Estimates, from a fitted model

Each compound, then its ML-estimated band gap energy [eV]
BiTi2RbO6 is 3.3
Li3Fe3SiMo6O26 is 2.2
AlLi2CsO3 is 5.9
P312 TiBiAsO6 is 3.2
InAs3Pb3S12 is 1.9
ReNCl is 1.5
V2NdLaO8 is 3.4
ZnMn0.8Ni1.2O4 is 1.7
Bi3CsO5 (#62) is 2.8
SrCa2.4Ba0.6Ti4O12 is 3.3
ZrNa2Te3O12 is 3.4
GdTi2NaO6 is 3.4
Sb1.2Bi0.8Te3 is 0.15
Ag9V3YSm3S18 is 1.3
Te0.6Pd0.97S1.4 is 0.8
Li0.564Mn0.036Sn2As2 is 0.65
Ag2Al2SeO3 (#5) is 2.4
Al0.67Ga0.33As is 2.2
Cr17O47 is 1.3
Ba3Sb2SiSe8 is 1.4
Ga9H7BrN2 is 2.8
Ba0.9Sr0.1Be2Si2O7 is 7.6
Zn0.92Mn0.08Ga2Se4 is 2.4
LiAlS2 is 4.8
H8I2NiO4 is 3.3
Ga0.9983Cd0.0017S is 2.6
InTa4Ce3Sr2O18 is 2.8
NaInS0.54Se1.46 is 2.6
Cs2AgBi0.2Sb0.8Br6 is 2.1
KB3P2Se10 is 2.5
Ru0.2Ir0.8O0.89N is 1.1
MoCs2I6 is 1.0